Surrogate-model predictions

formula, space group, case, theory, remark, result
C, -, "La_C–V_C pair with charge -2, diamond-cubic", ML-predicted r2SCAN, -, kinetic barrier to long-range diffusion 8.98 eV
ZnTe, F-43m, Ge_Zn substitutional defect as a nearest neighbour of C substituting for Zn, ML-HSE06, -, "binding energy, neutral complex from neutral partners 0.43 eV"
GaSb, -, "O interstitial [-2], zinc-blende", ML-estimated r2SCAN, -, hopping barrier for long-range diffusion 1.56 eV
β-Ga2O3, C2/m, single Ge atom replacing Ga next to C on the Ga sublattice, estimated HSE06, -, binding energy of the complex formed via C_Ga(+1) + Ge_Ga(+1) → C_Ga–Ge_Ga(+2) -0.04 eV
zincite (ZnO), -, Cu_i defect paired with Br on the O sublattice at nearest-neighbour distance, ML-predicted HSE06, -, binding energy (positive if they attract) (Fermi level at the conduction band's bottom) -0.38 eV
monoclinic ZrO2, -, Ge_Zr-Co_i complex, surrogate HSE06, -, binding energy (positive if they attract) (Fermi level at the conduction band's bottom) 0.35 eV
bixbyite Y2O3, -, interstitial Ti atom [+1], ML-estimated r2SCAN, -, kinetic barrier to long-range diffusion 1.97 eV
"crystalline InGaZnO4, with Ga and Zn ordered in rows", -, F_O-W_Zn complex, estimated HSE06, -, binding energy for F_O(+1) + W_Zn(+2) → F_O–W_Zn(+3) -0.73 eV
α-quartz GeO2, P3121, La on Ge's site next to Sc on Ge's site, ML-predicted HSE06, -, binding energy for E_F pinned at the host's own trapped hole's level 0.25 eV
hexagonal La2O3, -, 1NN complex of the Li interstitial with the Mn_i defect, ML-HSE06, shallow levels aren't counted, E(0/-2) − E_VBM 5.16 eV
silicon, -, +2 state of Ba interstitial, ML-HSE06, -, diffusion barrier 1.46 eV
4H-SiC, -, nearest-neighbor pair of interstitial Ni and a Cl atom occupying a C site, estimated HSE06, -, charge-neutral pair binding energy 1.09 eV
rutile TiO2, P42/mnm, P_Ti-P_Ti complex, estimated HSE06, -, energy gain upon P_Ti(-1) + P_Ti(+1) → P_Ti–P_Ti(0) 0.42 eV
wurtzite GaN, -, complex of substitutional Ca on the Ga sublattice and substitutional La on the Ga sublattice, surrogate HSE06, shallow levels aren't counted, transition level below conduction band (+1/0) 2.98 eV
rock-salt MgO, -, N at a site normally held by O next to substitutional Fe on the Mg site, ML-HSE06, shallow levels aren't counted, transition level above valence band (0/-1) 4.35 eV
"zircon, ZrSiO4", -, interstitially diffusing Ga [+1], ML-r2SCAN, -, migration energy 0.18 eV
zincblende GaAs, F-43m, vanadium interstitial neighboring a K interstitial, estimated DFT-HSE06, shallow levels aren't counted, transition level above valence band (+2/+1) 0.88 eV
HfO2, Pca21, "Zr on Hf's site next to interstitial vanadium (V, which isn't a vacancy)", ML-estimated HSE06, -, binding energy (positive if they attract) (Zr_Hf(-1) + vanadium_i(-2) → Zr_Hf–vanadium_i(-3)) 0.27 eV
θ-Al2O3, -, nearest-neighbour configuration of Co at an interstitial site and Hf on the Al sublattice, ML-predicted HSE06, shallow levels aren't counted, transition level above valence band (+1/0) 5.05 eV
β-Si3N4, -, Be_Si-Sn_Si pair, ML-HSE06, -, binding energy (positive if they attract) (Be_Si(-2) + Sn_Si(-2) → Be_Si–Sn_Si(-4)) -1.39 eV
zinc-blende SiGe, F-43m, "nearest-neighbor pair of antimony on the silicon site and substitutional magnesium on the silicon sublattice, an ordered alloy", estimated HSE06, -, binding energy (attraction positive) for Mg_Si(-1) + Sb_Si(+1) → Mg_Si–Sb_Si(0) 0.32 eV
bulk hexagonal BN, -, single Li atom replacing B and a single B atom replacing N side by side, ML-estimated HSE06, shallow levels aren't counted, transition level below conduction band (-1/-2) 1.12 eV
sinoite (Si2N2O), -, Se_O substitutional defect as a nearest neighbour of an extra H atom between lattice sites, ML-predicted HSE06, shallow levels aren't counted, "+1/-1 level, VBM-referenced 3.8 eV"
HfZrO4, Pc, "interstitially diffusing Se in the +2 charge state, ordered ferroelectric", ML-predicted HSE06, -, rate-limiting migration barrier 1.54 eV